Predictions of a model fitted to DFT for real and hypothetical materials.

We ran ML-DFT-r2SCAN on the Y-Hf-Au compound YHf2Au4 (space group I4/mmm) and found that its cell volume per atom is 19.8 A^3/atom.